At the ML-r2SCAN+rVV10 level, the tetragonal Pa (110)/cubic Ti3AlC (100) interface (remark: this method failed a lab check) shows an ideal work of separation (W_sep) of 3.31 J m-2.